film of Au (111) on Mo-terminated A15-structured Mo3Si (110) / ML-r2SCAN+rVV10 (remark: this method failed a lab check) / work of interfacial separation per unit area 3.45 J/m^2
film of Sb (0001) on Sr-terminated orthorhombic perovskite-structured SrHfO3 (101) / ML-r2SCAN+rVV10 (remark: this method failed a lab check) / work of interfacial separation per unit area 0.37 J/m^2
film of W (110) on scheelite-structured CaMoO4 (001) / ML-r2SCAN+rVV10 (remark: this method failed a lab check) / work of interfacial separation per unit area 1.71 J/m^2
film of Ba (110) on Sn-terminated 211 MAX-structured Ti2SnC (0001) / ML-r2SCAN+rVV10 (remark: this method failed a lab check) / work of interfacial separation per unit area 1.92 J/m^2
film of Ti (0001) on spinel-structured MgGa2O4 (001) / ML-r2SCAN+rVV10 (remark: this method failed a lab check) / work of interfacial separation per unit area 2.60 J/m^2
film of K (110) on rutile-structured MgF2 (110) / ML-r2SCAN+rVV10 (remark: this method failed a lab check) / work of interfacial separation per unit area 0.44 J/m^2
film of Sn (100) on baryte-structured BaSO4 (100) / ML-r2SCAN+rVV10 (remark: this method failed a lab check) / work of interfacial separation per unit area 0.32 J/m^2
film of Ta (110) on baryte-structured BaSO4 (100) / ML-r2SCAN+rVV10 (remark: this method failed a lab check) / work of interfacial separation per unit area 0.87 J/m^2
film of Cr (110) on rutile-structured ZnF2 (100) / ML-r2SCAN+rVV10 (remark: this method failed a lab check) / work of interfacial separation per unit area 1.73 J/m^2
film of Co (0001) on orthorhombic perovskite-structured LaScO3 (001) / ML-r2SCAN+rVV10 (remark: this method failed a lab check) / work of interfacial separation per unit area 1.55 J/m^2
film of Pt (001) on Ta-terminated ε-Fe2N-structured Ta2N (0001) / ML-r2SCAN+rVV10 (remark: this method failed a lab check) / work of interfacial separation per unit area 6.44 J/m^2
film of Pb (111) on B-terminated aluminium diboride-structured TiB2 (0001) / ML-r2SCAN+rVV10 (remark: this method failed a lab check) / work of interfacial separation per unit area 2.09 J/m^2
film of Pb (001) on fluorite-structured CaF2 (111) / ML-r2SCAN+rVV10 (remark: this method failed a lab check) / work of interfacial separation per unit area 0.24 J/m^2
film of AgMg (110) on TiAl-terminated antiperovskite-structured Ti3AlC (001) / ML-r2SCAN+rVV10 (remark: this method failed a lab check) / work of interfacial separation per unit area 2.11 J/m^2
film of In (101) on ilmenite-structured ZnTiO3 (10−14) / ML-r2SCAN+rVV10 (remark: this method failed a lab check) / work of interfacial separation per unit area 0.58 J/m^2
Ni(001) on RuB2(110) (ruthenium diboride structure) / ML-r2SCAN+rVV10 (remark: this method failed a lab check) / work of interfacial separation per unit area 4.60 J/m^2
Ca(111) on TiSi(110) (FeB structure) / ML-r2SCAN+rVV10 (remark: this method failed a lab check) / work of interfacial separation per unit area 1.78 J/m^2
film of Ni (111) on C40-structured VSi2 (0001) / ML-r2SCAN+rVV10 (remark: this method failed a lab check) / work of interfacial separation per unit area 4.62 J/m^2
film of Rh (111) on TaN-terminated TaN (11−21) (ε-TaN type) / ML-r2SCAN+rVV10 (remark: this method failed a lab check) / work of interfacial separation per unit area 3.96 J/m^2
film of Ga (010) on Al-terminated 211 MAX-structured Ti2AlC (0001) / ML-r2SCAN+rVV10 (remark: this method failed a lab check) / work of interfacial separation per unit area 2.06 J/m^2
film of In (101) on thortveitite-structured Sc2Si2O7 (111) / ML-r2SCAN+rVV10 (remark: this method failed a lab check) / work of interfacial separation per unit area 0.43 J/m^2
film of W (110) on zircon-structured YPO4 (100) / ML-r2SCAN+rVV10 (remark: this method failed a lab check) / work of interfacial separation per unit area 1.00 J/m^2
film of Ir (111) on MnP-structured NiGe (011) / ML-r2SCAN+rVV10 (remark: this method failed a lab check) / work of interfacial separation per unit area 3.14 J/m^2
film of Ba (110) on B-terminated aluminium diboride-structured ScB2 (11−21) / ML-r2SCAN+rVV10 (remark: this method failed a lab check) / work of interfacial separation per unit area 2.38 J/m^2